Estimated by a model fitted to DFT

C2/c Cu6Sn5(100) on Pm-3m Pd3Sn(100); surrogate r2SCAN+rVV10; work of separation 2.98 J m⁻²
Pb(111) on Y-ended YB2(11−21) (aluminium diboride structure); surrogate r2SCAN+rVV10 (remark: this method has passed no lab check, and failed one on pairs that react); work of separation 1.47 J m⁻²
Zr3Te(100) [I-4]/SrTiO3(100) [Pm-3m] junction; surrogate r2SCAN+rVV10 (remark: this method failed a lab check: work of separation); work of separation 2.66 J m⁻²
CuAu(101) [P4/mmm]/Sc2C(10-10) [P-3m1] junction; surrogate r2SCAN+rVV10; work of separation 2.57 J m⁻²
ZnSe(100) [F-43m]/InS(100) [Pnnm] junction; surrogate r2SCAN+rVV10; work of separation 0.44 J m⁻²
Ti(10-10) [P6_3/mmc]/InSbS3(001) [Pnma] junction; surrogate r2SCAN+rVV10 (remark: this method failed a lab check: work of separation); work of separation 3.58 J m⁻²
Ti(0001)–B-terminated rhombohedral MoB2-structured MoB2(0001) interface; surrogate r2SCAN+rVV10 (remark: this method has passed no lab check, and failed one on pairs that react); work of separation 7.57 J m⁻²
MoTe2(001) [P2_1/m]/AgCd2GaS4(110) [Pmn2_1] junction; surrogate r2SCAN+rVV10 (remark: this method failed a lab check: work of separation); work of separation 0.27 J m⁻²
AlTi4N3(0001) [P6_3/mmc]/GaGeTe(0001) [R-3m] junction; surrogate r2SCAN+rVV10 (remark: this method failed a lab check: work of separation); work of separation 1.53 J m⁻²
ZrRh3(110) [Pm-3m]/ZnAl2O4(100) [Fd-3m] junction; surrogate r2SCAN+rVV10 (remark: this method failed a lab check: work of separation); work of separation 3.31 J m⁻²
RuAl(110) on HfC(110) (rock salt structure); surrogate r2SCAN+rVV10 (remark: this method has passed no lab check, and failed one on pairs that react); work of separation 4.37 J m⁻²
Sn(100) [I4_1/amd]/CoAl(100) [Pm-3m] junction; surrogate r2SCAN+rVV10; work of separation 4.12 J m⁻²
PtF4(010) [Fdd2]/Ta2O5(110) [C2/c] junction; surrogate r2SCAN+rVV10; work of separation 0.89 J m⁻²
NbAs2(10-1) [C2/m]/In(001) [I4/mmm] junction; surrogate r2SCAN+rVV10; work of separation 1.37 J m⁻²
Pm-3m LuPd(100) on P63/mmc V2AlC(0001); surrogate r2SCAN+rVV10; work of separation 3.69 J m⁻²
4H SiC(10-10)/Sm2O2Se(01-11) [P-3m1] junction; surrogate r2SCAN+rVV10; work of separation 1.71 J m⁻²